Surrogate-model predictions

1. Pnma Ni2Ge(001) on Fm-3m ZrC(100): ML-predicted r2SCAN+rVV10 work of separation 3.07 J/m²
2. Im-3m W(110) on P212121 Ag2SiO3(011): ML-predicted r2SCAN+rVV10 (remark: this method failed a lab check: work of separation) work of separation 2.66 J/m²
3. diiron boride (211) [I4/mcm] deposited on tantalum diboride (10-12) [P6/mmm]: ML-predicted r2SCAN+rVV10 work of separation 3.94 J/m²
4. cesium tellurium bromide (111) [Fm-3m] deposited on zinc selenide (111)B [F-43m]: ML-predicted r2SCAN+rVV10 work of separation 0.41 J/m²
5. Nb(110) on NaTaO3(001) (orthorhombic perovskite structure): ML-predicted r2SCAN+rVV10 (remark: this method failed a lab check: a work of adhesion's change between two substrates) work of separation 1.9 J/m²
6. Pm-3m RuAl(110) on P63/mmc Ti2AlN(0001): ML-predicted r2SCAN+rVV10 work of separation 5.28 J/m²
7. Pnma Pt2Ge3(100) on I41/amd Mo2N(001): ML-predicted r2SCAN+rVV10 work of separation 2.75 J/m²
8. copper zinc germanium sulfide (110) [I-42m] deposited on In4Sn3O12(100) [P-1]: ML-predicted r2SCAN+rVV10 work of separation 0.95 J/m²
9. P63/mmc Be(10-11) on I4/mmm TaNi2(001): ML-predicted r2SCAN+rVV10 work of separation 4.33 J/m²
10. tantalum digermanide (10-10) [P6_222] deposited on ZrRu(100) [Pm-3m]: ML-predicted r2SCAN+rVV10 work of separation 4.17 J/m²
11. cobalt monoboride (110) [Pnma] deposited on niobium carbide (100) [Fm-3m]: ML-predicted r2SCAN+rVV10 work of separation 2.93 J/m²
12. gold(100) [Fm-3m] deposited on Cu3Au(100) [Pm-3m]: ML-predicted r2SCAN+rVV10 work of separation 3.25 J/m²
13. nickel(II) sulfide (02-21) [R3m] deposited on Co2MnSi(110) [Fm-3m]: ML-predicted r2SCAN+rVV10 work of separation 2.51 J/m²
14. rhenium(0001) [P6_3/mmc] deposited on titanium disilicide (111) [Fddd]: ML-predicted r2SCAN+rVV10 work of separation 3.98 J/m²
15. Nb4O5(100) [P4_2/nmc] deposited on lanthanum dihydride (110) [Fm-3m]: ML-predicted r2SCAN+rVV10 work of separation 2.54 J/m²
16. iron(100) [Im-3m] deposited on LaPt2(110) [Fd-3m]: ML-predicted r2SCAN+rVV10 work of separation 2.6 J/m²
17. cobalt monosilicide (100) [P2_13] deposited on copper dialuminide (211) [I4/mcm]: ML-predicted r2SCAN+rVV10 work of separation 3.02 J/m²
18. Nb2B3(010) [Cmcm] deposited on Nb3Si(110) [P4_2/n]: ML-predicted r2SCAN+rVV10 work of separation 4.4 J/m²
19. beryllium(0001) [P6_3/mmc] deposited on nickel monosilicide (001) [Pnma]: ML-predicted r2SCAN+rVV10 work of separation 2.85 J/m²
20. PtCoO2(01-12) [R-3m] deposited on zinc gallate (110) [Fd-3m]: ML-predicted r2SCAN+rVV10 (remark: this method failed a lab check: work of separation) work of separation 1.39 J/m²
21. BaMoO3(100) [Pm-3m] deposited on molybdenum phosphide (0001) [P-6m2]: ML-predicted r2SCAN+rVV10 work of separation 3.97 J/m²
22. SrNbO3(100) [Pnma] deposited on rubidium calcium fluoride (110) [Pm-3m]: ML-predicted r2SCAN+rVV10 (remark: this method failed a lab check: work of separation) work of separation 0.86 J/m²
23. platinum monogermanide (101) [Pnma] deposited on dizirconium silicide (211) [I4/mcm]: ML-predicted r2SCAN+rVV10 work of separation 3.24 J/m²
24. Gd2BiO2(001) [I4/mmm] deposited on carbon(100) [Fd-3m]: ML-predicted r2SCAN+rVV10 (remark: this method failed a lab check: work of separation) work of separation 3.8 J/m²
25. SrMg(110) [Pm-3m] deposited on Ca4As2O(101) [I4/mmm]: ML-predicted r2SCAN+rVV10 (remark: this method failed a lab check: work of separation) work of separation 0.83 J/m²
26. Zr3Te(100) [I-4] deposited on ruthenium dioxide (101) [P4_2/mnm]: ML-predicted r2SCAN+rVV10 work of separation 4.44 J/m²
27. disilicon dinitride oxide (110) [Cmc2_1] deposited on MgB9N(0001) [R-3m]: ML-predicted r2SCAN+rVV10 work of separation 2.29 J/m²
28. P4/mmm FeNi(100) on P63/mmc Tc(0001): ML-predicted r2SCAN+rVV10 work of separation 4.52 J/m²
29. zirconium monosulfide (001) [P4/nmm] deposited on gallium phosphide (100) [F-43m]: ML-predicted r2SCAN+rVV10 (remark: this method failed a lab check: work of separation) work of separation 0.43 J/m²
30. P63/mmc AuSn(10-11) on Fm-3m YH2(111): ML-predicted r2SCAN+rVV10 work of separation 1.6 J/m²
31. Bi2GeO5(110) [Cmc2_1] deposited on thallium bromide (100) [Pm-3m]: ML-predicted r2SCAN+rVV10 work of separation 0.45 J/m²
32. silica(01-11) [P3_221] deposited on Ca3BiN(110) [Pm-3m]: ML-predicted r2SCAN+rVV10 work of separation 2.15 J/m²